# Surrogate-model predictions (not calculations)

PrCd(110)/LuPd(110) stack by ML-r²SCAN+rVV10 (remark: this method failed a lab check) -> work of separation 2.12 J m-2
BaTe<sub>2</sub>(101)/CaO<sub>2</sub>(001) stack by ML-r²SCAN+rVV10 (remark: this method failed a lab check) -> work of separation 0.58 J m-2
P-3m1 NiTe2(0001) on R-3 Zn2SiO4(12-3-1), fit 3 by ML-r²SCAN+rVV10 (remark: this method failed a lab check) -> work of separation 0.50 J m-2
PtCoO<sub>2</sub>(0001)/KErTe<sub>2</sub>(0001) stack by ML-r²SCAN+rVV10 (remark: this method failed a lab check) -> work of separation 0.91 J m-2
CuSe<sub>2</sub>(010)/Mo<sub>2</sub>C(101) stack by ML-r²SCAN+rVV10 (remark: this method failed a lab check) -> work of separation 3.17 J m-2
I-42d CuBSe2(101) on P-4m2 AlInP2(112) [zincblende (110)] by ML-r²SCAN+rVV10 (remark: this method failed a lab check) -> work of separation 1.04 J m-2
AuBr(001)/Li<sub>3</sub>NbO<sub>4</sub>(100) stack by ML-r²SCAN+rVV10 (remark: this method failed a lab check) -> work of separation 0.27 J m-2
SrSn<sub>2</sub>As<sub>2</sub>(0001)/Te(10-10) stack by ML-r²SCAN+rVV10 (remark: this method failed a lab check) -> work of separation 0.39 J m-2
InTe(110)/WO<sub>3</sub>(001) stack, coincidence cell 2 by ML-r²SCAN+rVV10 (remark: this method failed a lab check) -> work of separation 0.56 J m-2
Li<sub>2</sub>S(110)/SrMoO<sub>4</sub>(001) stack by ML-r²SCAN+rVV10 (remark: this method failed a lab check) -> work of separation 0.75 J m-2
TiAlN<sub>2</sub>(001) [rock salt (100)]/CuAlTe<sub>2</sub>(110) stack by ML-r²SCAN+rVV10 (remark: this method failed a lab check) -> work of separation 1.04 J m-2
rhombohedral MoS<sub>2</sub>(0001)/CoSi<sub>2</sub>(111) stack by ML-r²SCAN+rVV10 (remark: this method failed a lab check) -> work of separation 0.41 J m-2
Ia-3 Y2O3(110) on I-42m NiSi3P4(102) by ML-r²SCAN+rVV10 (remark: this method failed a lab check) -> work of separation 1.78 J m-2
Ti<sub>2</sub>GaC(0001)/SrO(100) stack by ML-r²SCAN+rVV10 (remark: this method failed a lab check) -> work of separation 1.26 J m-2
C2/c Ta2O5(100) on Cmcm YSi(010) by ML-r²SCAN+rVV10 (remark: this method failed a lab check) -> work of separation 1.76 J m-2
BeTe(110)/LiO(0001) stack by ML-r²SCAN+rVV10 (remark: this method failed a lab check) -> work of separation 0.31 J m-2
TaC(100)/NdSb(100) stack by ML-r²SCAN+rVV10 (remark: this method failed a lab check) -> work of separation 1.16 J m-2
Nb<sub>2</sub>B<sub>3</sub>(010)/La<sub>2</sub>O<sub>2</sub>S(0001) stack by ML-r²SCAN+rVV10 (remark: this method failed a lab check) -> work of separation 1.87 J m-2
Pmn21 Ag3AsS4(110) on P63mc ZnO(11-20) by ML-r²SCAN+rVV10 (remark: this method failed a lab check) -> work of separation 0.62 J m-2
PbSe(110)/PbTi<sub>3</sub>O<sub>7</sub>(100) stack by ML-r²SCAN+rVV10 (remark: this method failed a lab check) -> work of separation 0.53 J m-2
Ag(100)/CuGaSe<sub>2</sub>(101) stack by ML-r²SCAN+rVV10 (remark: this method failed a lab check) -> work of separation 1.03 J m-2
MgCl<sub>2</sub>(0001)/Sr<sub>3</sub>SiO(100) stack by ML-r²SCAN+rVV10 (remark: this method failed a lab check) -> work of separation 0.25 J m-2
R3m InSe(0001) on F-43m AgI(110) by ML-r²SCAN+rVV10 (remark: this method failed a lab check) -> work of separation 0.17 J m-2
Pmmn Cu3Al(100) on R-3m Ge4As2Te7(0001) by ML-r²SCAN+rVV10 (remark: this method failed a lab check) -> work of separation 0.85 J m-2
ZnPtF<sub>6</sub>(01-12)/Bi<sub>2</sub>O<sub>2</sub>Se(112) stack by ML-r²SCAN+rVV10 (remark: this method failed a lab check) -> work of separation 0.38 J m-2
CaF<sub>2</sub>(111)/CaNb<sub>2</sub>O<sub>4</sub>(010) stack by ML-r²SCAN+rVV10 (remark: this method failed a lab check) -> work of separation 0.61 J m-2
YSb(100)/La<sub>2</sub>O<sub>2</sub>S(0001) stack, coincidence cell 3 by ML-r²SCAN+rVV10 (remark: this method failed a lab check) -> work of separation 0.84 J m-2
Pt<sub>3</sub>Te<sub>4</sub>(0001)/Ba<sub>2</sub>PbO<sub>4</sub>(112) stack by ML-r²SCAN+rVV10 (remark: this method failed a lab check) -> work of separation 0.60 J m-2
CaTe(100)/YSi(010) stack by ML-r²SCAN+rVV10 (remark: this method failed a lab check) -> work of separation 0.90 J m-2
VB<sub>2</sub>(10-12)/ZrSiO<sub>4</sub>(110) stack by ML-r²SCAN+rVV10 (remark: this method failed a lab check) -> work of separation 1.66 J m-2
Ge(110)/CoCr<sub>2</sub>O<sub>4</sub>(110) stack by ML-r²SCAN+rVV10 (remark: this method failed a lab check) -> work of separation 1.63 J m-2
RbYS<sub>2</sub>(10-14)/orthorhombic BaTiO<sub>3</sub>(100) stack by ML-r²SCAN+rVV10 (remark: this method failed a lab check) -> work of separation 1.29 J m-2